# Surrogate-model predictions for possibly hypothetical materials (not simulated directly)

Crystal & Symmetry & Case & Functional & Remark & Transition level above valence band (+1/0) [eV] \\
\hline
Cs9SbTe3 & Pm-3m & Te on Cs's site & ML-DFT-HSE06 & further charges may be stable & 0.4 \\
BaSc2Si3O10 & P21/m & Y on Ba's site & ML-DFT-HSE06 & further charges may be stable & 5.6 \\
indium cobalt bismuth oxide (InCoBiO4) & Cmcm & bismuth-on-cobalt antisite & ML-r2SCAN with HSE06 band edges & further charges may be stable & 2.0 \\
calcium vanadium nitride (Ca3VN3) & Cmcm & carbon substituting for nitrogen & ML-DFT-HSE06 & further charges may be stable & 0.1 \\
RbN2 & C2/m & Si on N's site & ML-DFT-HSE06 & further charges may be stable & 0.7 \\
lead chromium tantalum oxide (Pb2CrTaO6) & R-3 & oxygen vacancy & ML-DD-RSH-CAM & further charges may be stable & 2.8 \\
Mn2Mo3O8 & P63mc & Mo vacancy & ML-DFT-HSE06 & further charges may be stable & 0.8 \\
SrSi7N10 & Pc & nitrogen vacancy & ML-r2SCAN with HSE06 band edges & further charges may be stable & 3.1 \\
ZnMnAs2O7 & P21/c & oxygen vacancy & ML-DFT-HSE06 & further charges may be stable & 0.9 \\
potassium hafnium fluoride (KHfF5) & Cmce & potassium self-interstitial & ML-DD-RSH-CAM & further charges may be stable & 9.0 \\
B4SnO7 & Pmn21 & B on Sn's site & ML-DD-RSH-CAM & further charges may be stable & 3.2 \\
vanadium ruthenium arsenide (VRuAs) & F-43m & sulfur substituting for arsenic & ML-r2SCAN with HSE06 band edges & further charges may be stable & 1.1 \\
indium tin oxide (In4Sn3O12) & P1 & antimony substituting for tin & ML-DFT-HSE06 & further charges may be stable & 2.8 \\
titanium tin oxide (TiSnO3) & P21/m & fluorine substituting for oxygen & ML-r2SCAN+rVV10 with HSE06 band edges & further charges may be stable & 2.1 \\
ruthenium phosphide (RuP4) & P-1 & oxygen substituting for phosphorus & ML-r2SCAN with HSE06 band edges & further charges may be stable & 1.1 \\
strontium gallium sulfide (Sr3Ga2S6) & C2/c & arsenic substituting for sulfur & ML-r2SCAN with HSE06 band edges & further charges may be stable & 1.1 \\